cubic ordered In0.75Al0.25Sb (space group P-43m, No. 215), substitutional Sn on the Sb site (Sn_Sb) by ML-r2SCAN+rVV10 with HSE06 band edges (remark: further charges may be stable) => acceptor level (0/-) below Ec 0.80 eV
cubic ordered Cd0.75Zn0.25Te (space group P-43m, No. 215), substitutional Li on the Zn site (Li_Zn) by ML-r2SCAN+rVV10 with HSE06 band edges (remark: further charges may be stable) => acceptor level (0/-) below Ec 1.66 eV
O4Rh2Zn spinel, substitutional Br on the O site (Br_O) by ML-DD-RSH-CAM (remark: further charges may be stable) => acceptor level (0/-) below Ec 0.32 eV
ZnAl4P4S (space group P3m1), P vacancy by ML-r2SCAN+rVV10 with HSE06 band edges (remark: further charges may be stable) => acceptor level (0/-) below Ec 0.61 eV
triclinic SbSiTe3 (space group P1, No. 1), interstitial Sb (Sb_i) by ML-r2SCAN+rVV10 with HSE06 band edges (remark: further charges may be stable) => acceptor level (0/-) below Ec 0.38 eV
tetragonal N2SrTi (space group P4/nmm, No. 129), substitutional Fe on the Sr site (Fe_Sr) by ML-r2SCAN with HSE06 band edges (remark: further charges may be stable) => acceptor level (0/-) below Ec 0.15 eV
rhombohedral SbScSrTe (space group R3m, No. 160), substitutional Mg on the Sc site (Mg_Sc) by ML-hybrid DFT (HSE06) (remark: further charges may be stable) => acceptor level (0/-) below Ec 0.64 eV
rhombohedral Pd2RbS3 (space group R-3m, No. 166), substitutional N on the S site (N_S) by ML-hybrid DFT (HSE06) (remark: further charges may be stable) => acceptor level (0/-) below Ec 0.34 eV
cubic O4Sr3Zn (space group I4_132, No. 214), substitutional Li on the Zn site (Li_Zn) by ML-DD-RSH-CAM (remark: further charges may be stable) => acceptor level (0/-) below Ec 3.49 eV
orthorhombic MgO6P2 (space group Pbcn, No. 60), P vacancy (V_P) by ML-r2SCAN with HSE06 band edges (remark: further charges may be stable) => acceptor level (0/-) below Ec 4.43 eV
orthorhombic O9Si4Sr (space group Ama2, No. 40), O vacancy (V_O) by ML-hybrid DFT (HSE06) (remark: further charges may be stable) => acceptor level (0/-) below Ec 0.42 eV
In4AsP3 (space group Amm2), C on P's site by ML-hybrid DFT (HSE06) (remark: further charges may be stable) => acceptor level (0/-) below Ec 1.07 eV